Surrogate-model predictions

{"compound": "ZB GaAs", "system": "complex formed by a substitutional Li impurity at the Ga site and vanadium in an interstitial position", "method": "ML-estimated HSE06", "remark": "shallow levels aren't counted", "(−1/0) CTL above the VBM [eV]": 1.08}